Surrogate-model predictions

Q: What does surrogate HSE06 give for the W vacancy adjacent to substitutional Li on the W site in 2H-WS2?
A: The E_B (neutral) is 2.06 eV.